Estimates, from a fitted model

Columns: ML-estimated heat of formation [eV/atom]; ML-estimated Young's modulus [gigapascals]; ML-estimated bulk modulus B [GPa]; ML-estimated thermal conductivity κ [W/(m K)]; ML-estimated highest zone-centre phonon frequency [wavenumbers]
BeCs₄Te₄Zn: -1.02 21 17.2 0.60 440
SF2: -1.43 15 9.9 1.8 790
H₄O₆SeSr: -1.47 40 36.3 1.1 2500
Rh₄Se: -0.07 180 205 11 260
AlS₂Tl: -1.02 41 33.2 1.1 510
F₆FeK₃ (C2/c, no. 15): -2.91 43 37.9 2.1 520
Rb2CrSe4: -0.89 18 15.0 0.8 370
AgO₂: 0.08 90 79 14 730
GaMn₅: -0.13 170 116 9 290
GaSe₃ (P6₃/mmc, no. 194): -0.48 36 22.9 1.6 300
NPSe: -0.18 52 28.2 9 1100
Sc₅Si₇: -0.73 180 103 19 420
MoZr: -0.12 120 149 31 230
Cr₂O: -1.09 230 190 11 490
BrF₃O (P2₁2₁2₁, no. 19): -0.80 17 10.6 1.1 900
TaTlB2O6: -2.54 77 56 2.0 1400
BiEu₃O₆: -2.95 130 121 2.6 590
AgAlH₂CO₅: -1.67 70 58 1.5 3000
Ag₁₂As₄S₁₃: -0.16 20 28.6 0.33 370
Na3MoN3 (Cc): -0.47 66 48.1 4.0 930
K2CBr6: -0.96 12 11.3 0.53 690
Br₄CuMn: -0.83 21 15.2 1.8 260
AlF₉Mn₂SZn₂: -2.85 90 89 1.8 640
MnSiIr2: -0.54 220 258 17 310